Rough figures, taken from calculations and perturbed at random.

For F migration by the vacancy mechanism in Al2O3 (R-3c, corundum, on O's site, paired with a vacancy of O, charge +1) (remark: At the highest saddle the closed shell isn't the lowest electronic state), approximate r²SCAN gives the migration barrier for 3D diffusion as about 4.93 eV.
We report the approximate HSE E_bind (positive means attraction) for neutral pair from neutral constituents for Si on Zr's site next to a vacancy of Zr in monoclinic ZrO2 (P21/c) (remark: the host may rearrange around Si_Zr–v_Zr(0); the host may rearrange around v_Zr(0); v_Zr can rearrange into a lower defect) as 0.93 eV.
The value we adopt for the approximate r2SCAN+rVV10 with HSE06 band edges electron barrier height of a Hf(0001)/trigonal SiO2(10-10) stack (remark: this method failed a lab check: a barrier's change between two metals on one substrate) is 2.50 eV.
For the As-doped a-Ti0.62Si0.38/Si contact (sample 2, dopant on Si site 11 in the film, coordination 6 Ti + 2 Si), the segregation energy relative to the bulk expected from approximate r2SCAN (Ansatz, on VASP's structure) is about -0.58 eV.
System: I on Te's site next to a vacancy of Cd in zinc-blende CdTe (F-43m); functional: approximate HSE; trap level E_t − E_v (1+/1−): about 0.42 eV.
With exchange and correlation described by approximate r²SCAN, the E_bind (positive means attraction) for C_O^2- + Ta_Hf^5- -> (C_O-Ta_Hf)^7- for Ta_Hf–C_O in hafnia (Pca2_1, #29) (remark: some electrons of C_O–Ta_Hf(-7) may be the host's own; C_O–Ta_Hf(-7) may not be converged; some electrons of Ta_Hf(-5) may be the host's own; Ta_Hf(-5) may not be converged) is about -1.19 eV.
We consider Im-3m Nb(110) on R-3m CuGaO2(01-12) (remark: this method failed a lab check: a barrier's change between two metals on one substrate), for which the approximate r2SCAN+rVV10 with HSE06 band edges electron barrier height is 1.28 eV.
